Surrogate-model predictions

[estimated r²SCAN+rVV10] Immm Na2PtO2(010) on Fm-3m Mg2Ge(110): ideal work of separation (W_sep) = 1.21 J/m^2